Estimates from a network trained on simulations (not simulated directly).

With ML-r2SCAN with HSE06 band edges, we obtain for V_{Al} in monoclinic lithium aluminum nitride (Li3AlN2) in P2_1/c (remark: further charges may be stable) a donor level (+/0) above Ev of 1.2 eV.
Calculations on cubic ordered InAs0.125P0.875 in F-43m with ML-r2SCAN+rVV10 yield an isotopically pure average lattice thermal conductivity at 300 K (r2SCAN, BTE) of 44 W m⁻¹ K⁻¹.
Calculations on Ir(111) on LiCl(110) (rock salt structure) with ML-r2SCAN+rVV10 (remark: this method failed a lab check) yield a work of separation of 0.6 J/m².
Calculations on hexagonal K5AgAs2 in P6_3/mmc with ML-r2SCAN+rVV10 yield a mh* of 4 m_e.
With ML-r2SCAN+rVV10 with HSE06 band edges, we obtain for cubic GaAs (111)A with an α-BaCu2Se2 (101) overlayer, coincidence cell 2 a band offset VBM(film) − VBM(substrate) of -0.2 eV.
With ML-DFT (r2SCAN), we obtain for monoclinic ZnSc2(SeO3)4 in Pc a predicted band gap of 4.4 eV.
With ML-r2SCAN+rVV10, we obtain for orthorhombic Cu2Ni5Te5 in Fmm2 a G-modulus of 31 GPa.
With ML-r2SCAN with HSE06's shift, we obtain for amorphous Sb-Se-Ge-Te (24 at.% Se, 13 at.% Ge and 12 at.% Te, balance Sb) (remark: a learned potential made the glass; this method failed a lab check) a predicted Tauc band gap of 0.4 eV.
With ML-r2SCAN with HSE06 band edges, we obtain for Ho_{Ca} in monoclinic Ba3Ca2Si2N6 in C2/c (remark: further charges may be stable; 4f levels left out) a donor level (+/0) above Ev of 2.5 eV.
With ML-DFT (r2SCAN), we obtain for orthorhombic Ca8Zn12Fe3Si16Ni in Cmmm a predicted band gap of 0.0 eV.
Calculations on interstitial Cl in Ag2CuPS4 in I-4 with an ML model of the study of a defect (r2SCAN, against HSE06's band edges) (remark: further charges may be stable) yield a defect formation energy for a midgap Fermi level, minimized over the allowed atomic chemical potentials of 2.1 eV.
Calculations on S_{i} in monoclinic BaPt2S4 in P2_1/m with ML-DD-RSH-CAM (remark: further charges may be stable) yield a donor level (+/0) above Ev of 0.5 eV.